Output of a DFT surrogate for real and hypothetical materials:

- orthorhombic Y$_7$FeSe$_2$S$_3$ (Cmcm, orthorhombic): ML-r2SCAN largest intraband plasma frequency 2.39 eV
- monoclinic LiCa$_{12}$Zn$_3$Pd$_3$ (Pm, monoclinic): ML-r2SCAN largest intraband plasma frequency 2.55 eV
- orthorhombic Ag$_3$PtF$_8$ (C222, orthorhombic): ML-r2SCAN largest intraband plasma frequency 0.73 eV
- Ba2NiPdIn4 (Amm2): ML-r2SCAN largest intraband plasma frequency 3.89 eV
- hexagonal BaAg$_4$Ga$_6$ (P$\bar{6}$m2, hexagonal): ML-r2SCAN largest intraband plasma frequency 5.49 eV
- Cu2NiIn (Pmmn): ML-r2SCAN largest intraband plasma frequency 7.24 eV
- TiCuAlGe (P4/nmm): ML-r2SCAN largest intraband plasma frequency 4.61 eV
- monoclinic LaCo$_2$Pt$_2$ (C2/m, monoclinic): ML-r2SCAN largest intraband plasma frequency 3.50 eV
- La5Te5S2 (C2/m): ML-r2SCAN+rVV10 largest intraband plasma frequency 2.33 eV
- Sc2Rh2Ga3Sn (Cm): ML-r2SCAN largest intraband plasma frequency 4.85 eV
- rhombohedral Sr$_4$LaY$_3$Te$_8$ (R$\bar{3}$m, rhombohedral): ML-r2SCAN+rVV10 largest intraband plasma frequency 3.76 eV
- hexagonal GaRhPb (P$\bar{6}$2c, hexagonal): ML-r2SCAN largest intraband plasma frequency 4.30 eV
- Mn3In8Bi3 (Immm): ML-r2SCAN+rVV10 largest intraband plasma frequency 3.68 eV
- tetragonal Sr$_2$Mn$_4$As$_2$Pd$_2$Pt$_5$ (I4/mmm, tetragonal): ML-r2SCAN+rVV10 largest intraband plasma frequency 3.29 eV
- rhombohedral Sr$_2$Rh$_{15}$Cu$_2$ (R$\bar{3}$m, rhombohedral): ML-r2SCAN largest intraband plasma frequency 3.75 eV
- monoclinic FeIr$_2$Se$_4$ (C2/m, monoclinic): ML-r2SCAN largest intraband plasma frequency 1.04 eV
- orthorhombic SrPdP (Pmc2$_1$, orthorhombic): ML-r2SCAN largest intraband plasma frequency 0.73 eV
- hexagonal Ca$_3$Mg$_3$Zn$_2$ (P$\bar{6}$2m, hexagonal): ML-r2SCAN largest intraband plasma frequency 5.49 eV
- monoclinic Ag$_3$Hg$_2$Sn$_2$ (C2/m, monoclinic): ML-r2SCAN largest intraband plasma frequency 6.68 eV
- Ni6HfNbTe8 (P-4m2): ML-r2SCAN+rVV10 largest intraband plasma frequency 1.85 eV
- MnCoNi (R3): ML-r2SCAN largest intraband plasma frequency 3.53 eV
- trigonal SrRh$_4$Te$_8$ (P3, trigonal): ML-r2SCAN+rVV10 largest intraband plasma frequency 1.85 eV
- LaRh2Al6 (P42/mmc): ML-r2SCAN largest intraband plasma frequency 3.96 eV
- orthorhombic Ti$_2$BiSb (Pbcm, orthorhombic): ML-r2SCAN largest intraband plasma frequency 2.28 eV